Estimated by a model fitted to DFT

Calculations on the Li interstitial and one Mo atom in place of a host Ga atom side by side in wurtzite GaN with estimated HSE06 (remark: shallow levels aren't counted) yield a E(+1/0) − E_VBM of 3.03 eV.
With ML-predicted HSE06, we obtain for P on Si's site next to interstitial Li in orthorhombic Si2N2O a binding energy (positive if they attract) (Fermi level at mid-gap) of -0.79 eV.
With surrogate HSE06, we obtain for Ca at a site normally held by Al directly beside one Ta atom in place of a host Al atom in α-Al2O3 a charge-conserving binding energy for Ca_Al(-1) + Ta_Al(-2) → Ca_Al–Ta_Al(-3) of -0.38 eV.
With ML-estimated HSE06, we obtain for the Hf_Ga-Sn_Ga pair in zinc-blende GaP (space group F-43m) (remark: shallow levels aren't counted) a +2/+1 charge-state transition energy above the VBM of 2.18 eV.
With ML-predicted HSE06, we obtain for As on Ga's site next to Be on Ga's site in zinc-blende GaAs (remark: shallow levels aren't counted) a transition level for +1/0 relative to the VBM of 0.71 eV.
Calculations on the Ti_Zn-Be_i pair in zinc-blende ZnSe with estimated HSE06 yield a binding energy evaluated at the valence band's top of -1.47 eV.
With ML-predicted HSE06 hybrid DFT, we obtain for vanadium at an interstitial site next to a native nitrogen interstitial in wurtzite AlN (space group P6$_3$mc, No. 186) (remark: shallow levels aren't counted) a transition level above valence band (+1/0) of 3.14 eV.
With surrogate HSE06, we obtain for a C_O substitution next to indium at a zirconium site in monoclinic ZrO2 (space group P21/c) a fixed-charge binding energy (q = 0) of 0.71 eV.
Calculations on Mg at a Ge site paired with a Cu atom at an interstitial site in quartz-type GeO2 with ML-estimated HSE06 yield a binding energy (positive if they attract) (Mg_Ge(-1) + Cu_i(+1) → Mg_Ge–Cu_i(0)) of 2.36 eV.
With ML-HSE06, we obtain for a complex of Zn in place of one Hf atom and a F atom at an interstitial site in HfZrO4 (space group Pc) (an ordered alloy) (remark: shallow levels aren't counted) a ε(-3/-5) − E_V of 5.5 eV.
Calculations on nitrogen replacing an oxygen atom next to interstitial fluorine in β-Ga2O3 with ML-predicted HSE06 (remark: shallow levels aren't counted) yield a transition level above valence band (0/-1) of 2.58 eV.
With ML-predicted HSE06, we obtain for Te at a site normally held by O with Sc occupying one In site as its nearest neighbour in bixbyite In2O3 (remark: shallow levels aren't counted) a +4/+2 level, VBM-referenced of 0.86 eV.
Calculations on substitutional Al on the Hf sublattice next to a N atom at an interstitial site in polar orthorhombic HfO2 with ML-estimated HSE06 yield a stabilization energy of the pair in Al_Hf(-1) + N_i(-1) → Al_Hf–N_i(-2) of 0.13 eV.
Calculations on a vacancy left by a missing O atom as a nearest neighbour of an interstitial Li atom in α-quartz SiO2 with ML-predicted HSE06 (remark: shallow levels aren't counted) yield a (0/-1) level measured from the valence band maximum of 6.63 eV.
Calculations on Y on Zn's site next to a vacancy of Zn in zinc-blende ZnS with ML-predicted HSE06 yield an association energy for Y_Zn(+1) + v_Zn(-2) → Y_Zn–v_Zn(-1) of 1.19 eV.
With estimated HSE06, we obtain for Y on Mo's site next to Y on Mo's site in 2H-MoS2 (space group P63/mmc) (remark: shallow levels aren't counted) a transition level for -3/-4 relative to the VBM of 1.4 eV.
Calculations on an extra Na atom between lattice sites as a nearest neighbour of substitutional S on the C site in 4H-SiC (space group P63mc) with ML-HSE06 (remark: shallow levels aren't counted) yield a E(+3/+2) − E_VBM of 1.91 eV.
With ML-HSE06, we obtain for the N_i defect next to the Mg_Ga substitutional defect in crystalline InGaZnO4, with Ga and Zn ordered in rows a binding energy when E_F lies at mid-gap of 0.97 eV.
Calculations on substitutional Sr on the Ga sublattice beside a Br_As substitution in CuAu-I ordered InGaAs2 (space group P-4m2) (an ordered alloy) with ML-HSE06 yield a binding energy (positive if they attract) (between neutral defects) of 1.57 eV.
With ML-predicted HSE06, we obtain for Ga on the Al sublattice as a nearest neighbour of a single Al vacancy in zinc-blende AlAs a binding energy for Ga_Al(0) + v_Al(+1) → Ga_Al–v_Al(+1) of 0.03 eV.
Calculations on interstitial Pd, q = +1 in SiGe (space group F-43m) (ordered zinc-blende) with ML-estimated r2SCAN yield a hopping barrier for long-range diffusion of 0.32 eV.
Calculations on Sb in interstitial configuration carrying total charge +1 in SnO (tetragonal) with surrogate HSE06 yield a migration barrier of 0.75 eV.
With ML-predicted HSE06, we obtain for a complex of nickel on the magnesium site and a fluorine interstitial in rock-salt MgO (remark: shallow levels aren't counted) a ε(+2/+1) referenced to the valence band edge of 0.11 eV.
Calculations on Cu on B's site next to P on N's site in cubic BN with ML-estimated HSE06 yield a defect-pair binding energy for Cu_B(+1) + P_N(+1) → Cu_B–P_N(+2) of 3.24 eV.